Estimated by a model fitted to DFT

B2 NdCd(100) on a pyrite CoS2(100) substrate by ML-predicted r²SCAN+rVV10 -> work of separation 4.53 J/m²
cubic CoAl(110) on an orthorhombic CuSe2(101) substrate by ML-predicted r²SCAN+rVV10 -> work of separation 2.03 J/m²
cubic CoSi2(111) on a hexagonal Ru(0001) substrate by ML-predicted r²SCAN+rVV10 -> work of separation 4.41 J/m²
Fm-3m ZrB12(110) on Pm-3m ThTe(110) by ML-predicted r²SCAN+rVV10 -> work of separation 3.41 J/m²
CsCl-type TiRe(110) on a tetragonal TiH2(112) substrate by ML-predicted r²SCAN+rVV10 -> work of separation 4.11 J/m²
Fm-3m GdSb(100) on P42/mcm AgTaF6(001) by ML-predicted r²SCAN+rVV10 (remark: this method failed a lab check: work of separation) -> work of separation 1.32 J/m²
cubic Pd16S7(110) on a tetragonal NbRu(101) substrate by ML-predicted r²SCAN+rVV10 -> work of separation 3.98 J/m²
orthorhombic Ti3B4(001) on a cubic CdTe(110) substrate by ML-predicted r²SCAN+rVV10 (remark: this method failed a lab check: work of separation) -> work of separation 1.53 J/m²
WC-type ZrTe(10-11) on a cubic ZrB12(110) substrate by ML-predicted r²SCAN+rVV10 -> work of separation 3.47 J/m²
In(101)/BeAl2O4(101) (olivine structure) interface by ML-predicted r²SCAN+rVV10 (remark: this method failed a lab check: a work of adhesion's change between two substrates) -> work of separation 0.71 J/m²
Pm-3m ZrRu(100) on I-42m Zr3GeO8(001) by ML-predicted r²SCAN+rVV10 (remark: this method failed a lab check: work of separation) -> work of separation 3.95 J/m²
I41/a BaMoO4(112) on R-3m Ge4As2Te7(0001) by ML-predicted r²SCAN+rVV10 -> work of separation 0.41 J/m²
orthorhombic Cu2GeTe3(101) on a cubic SrCl2(111) substrate by ML-predicted r²SCAN+rVV10 (remark: this method failed a lab check: work of separation) -> work of separation 0.23 J/m²
cubic NiAl(110) on a ζ-Fe2N-type V2C(110) substrate by ML-predicted r²SCAN+rVV10 -> work of separation 4.12 J/m²
Pbcn BiVO4(010) on Pmc21 AlInN2(110) [wurtzite (10-10)] by ML-predicted r²SCAN+rVV10 -> work of separation 1.34 J/m²
Ce(001)/CaSnO3(001) (orthorhombic perovskite structure) interface by ML-predicted r²SCAN+rVV10 (remark: this method failed a lab check: a work of adhesion's change between two substrates) -> work of separation 3.62 J/m²